Estimated by a model fitted to DFT

According to ML-predicted r²SCAN+rVV10, orthorhombic PtGe(011) deposited on cubic SrMg(111) has a work of interfacial separation of 2.5 J/m2.
At the ML-predicted r²SCAN+rVV10 level, orthorhombic Mo₂C(010) deposited on orthorhombic Ag₂GeO₃(010) (remark: this method failed a lab check: work of separation) shows a work of interfacial separation of 2.86 J/m2.
At the ML-predicted r²SCAN+rVV10 level, tetragonal Nb₅Ge₃(110) deposited on rhombohedral RbIO₃(11-20) (remark: this method failed a lab check: work of separation) shows a work of interfacial separation of 3.27 J/m2.
At the ML-predicted r²SCAN+rVV10 level, rhombohedral B₁₃C₂(0001) deposited on Cu3Au-type PaIr₃(111) shows a work of interfacial separation of 5.24 J/m2.
At the ML-predicted r²SCAN+rVV10 level, tetragonal K₂PtCl₄(001) deposited on cubic Lu₂Ti₂O₇(100) shows a work of interfacial separation of 0.79 J/m2.
According to ML-predicted r²SCAN+rVV10, Fm-3m Rh2P(111) on Pm-3m ScPt(110) has a work of interfacial separation of 2.9 J/m2.
According to ML-predicted r²SCAN+rVV10, K(110) on TiSi(110) (FeB structure) (remark: this method has passed no lab check, and failed one on pairs that react) has a work of separation (WoS) of 0.94 J/m2.
At the ML-predicted r²SCAN+rVV10 level, orthorhombic Ag₃Sn(001) deposited on SnSe(111) (Cmcm) (remark: this method failed a lab check: work of separation) shows a work of interfacial separation of 0.69 J/m2.
According to ML-predicted r²SCAN+rVV10, cubic TaC(100) deposited on cubic LaSn₃(100) has a work of interfacial separation of 1.49 J/m2.
According to ML-predicted r²SCAN+rVV10, Pm-3m LuPd(100) on P4/mmm FePd(001) has a work of interfacial separation of 3.35 J/m2.
According to ML-predicted r²SCAN+rVV10, β-W(111) deposited on AlB2-type YbSi₂(11-20) has a work of interfacial separation of 4.36 J/m2.
According to ML-predicted r²SCAN+rVV10, γ-Sr₂GeSe₄(100) deposited on hexagonal CdSe(11-20) has a work of interfacial separation of 0.45 J/m2.
At the ML-predicted r²SCAN+rVV10 level, orthorhombic YGe₃(010) deposited on zinc-blende BeTe(100) (remark: this method failed a lab check: work of separation) shows a work of interfacial separation of 1.97 J/m2.
According to ML-predicted r²SCAN+rVV10, P63/mmc NiSb(10-11) on P-6m2 MoP(10-10) has a work of interfacial separation of 2.4 J/m2.
According to ML-predicted r²SCAN+rVV10, Ruddlesden-Popper Ba₂ZrS₄(001) deposited on trigonal Pd₃P₂S₈(0001) has a work of interfacial separation of 0.17 J/m2.
According to ML-predicted r²SCAN+rVV10, cubic InSb(110) deposited on α-ThSiO₄(100) has a work of interfacial separation of 0.73 J/m2.